Machine-learning estimates, not calculations

Task: estimate the ML-predicted r²SCAN+rVV10 result for Pnma TiSi(110) on Pm-3m YPd3(110).
Answer: work of separation W_sep 3.5 J m⁻²

Task: estimate the ML-predicted r²SCAN+rVV10 result for cubic MgPd(110)/orthorhombic PtSi(100).
Answer: work of separation W_sep 2.7 J m⁻²

Q: What does ML-predicted r²SCAN+rVV10 give for rhombohedral B13C2(01-15)/orthorhombic CoGe2(110)?
A: The work of separation W_sep is 3.1 J m⁻².

Task: estimate the ML-predicted r²SCAN+rVV10 result for orthorhombic PbCl2(101)/rhombohedral CuGaO2(01-12).
Answer: work of separation W_sep 0.6 J m⁻²